Within ML-r2SCAN, Sc2Rh12Ta7 (space group P-6, no. 174) is found to have a colour CIELAB (L*) of 78.
Within ML-r2SCAN, VAsNiGa (space group I-4m2, no. 119) is found to have a colour CIELAB (L*) of 77.
Sc2SnNi3 (space group P63/mmc) was studied in ML-r2SCAN, where its colour CIELAB (L*) equals 78.
Within ML-r2SCAN, Y2Ir9Al16 (space group Immm, no. 71) is found to have a colour CIELAB (L*) of 74.